Estimates for ideal, clean interfaces

| Formula | Functional | Remark | Work of separation [J/m²] |
|---|---|---|---|
| P4/nmm LaSF(001) on R-3m RbErO2(0001) | ML-predicted r²SCAN+rVV10 | - | 0.2 |
| CoAl(110) on ZnF2(110) (rutile structure) | ML-predicted r²SCAN+rVV10 | this method failed a lab check: a work of adhesion's change between two substrates | 0.7 |
| NiGe (101)/CaO2 (001) | ML-predicted r²SCAN+rVV10 | this method failed a lab check: work of separation | 2.7 |
| C2/m Pt3Si(11-1) on Pm-3m MgAu(110) | ML-predicted r²SCAN+rVV10 | - | 2.7 |
| Cr5B3 (001)/HfW2 (100) | ML-predicted r²SCAN+rVV10 | - | 5.8 |
| Fd-3m MgCu2(111) on P6/mmm YB2(10-11) | ML-predicted r²SCAN+rVV10 | - | 2.9 |
| NbP (001)/NdSe (100) | ML-predicted r²SCAN+rVV10 | - | 2.3 |
| Zn (0001)/PdSi (111) (MnP structure) stack | ML-predicted r²SCAN+rVV10 | this method has passed no lab check, and failed one on pairs that react | 1.6 |
| KI (100)/NiSi3P4 (100) | ML-predicted r²SCAN+rVV10 | - | 0.3 |
| Ca2GeO4 (010)/monoclinic HfZrO4 (10-2) [ferroelectric hafnia (210)] | ML-predicted r²SCAN+rVV10 | - | 2.3 |
| P-31m Ta2N(10-10) on Fm-3m Ag(100) | ML-predicted r²SCAN+rVV10 | - | 2.4 |
| Mo2B (001)/Hf (0001) | ML-predicted r²SCAN+rVV10 | - | 5 |
| hexagonal Co (0001)/TaB2 (10-11) | ML-predicted r²SCAN+rVV10 | - | 4.2 |
| AlTaO4 (010)/YNiBi (110) | ML-predicted r²SCAN+rVV10 | - | 1.1 |
| Fm-3m PbS(111) on P63mc BeO(11-20) | ML-predicted r²SCAN+rVV10 | - | 0.3 |
| MoSi2 (001)/TaC (100) | ML-predicted r²SCAN+rVV10 | - | 3.5 |